# Predictions of a model fitted to DFT for real and hypothetical materials (not calculations)

ML-r2SCAN+rVV10 predicts that Ba₂MnZrS₅ (Cmc2₁, #36) has a vib. free energy (600 K) of -156 meV per atom.
ML-r2SCAN+rVV10 predicts that ZnP₆Sb₂ (P6̄2m, #189) has an optical absorption per unit volume of a small spherical particle in water between 400 and 700 nm of 8.8 μm²/μm³.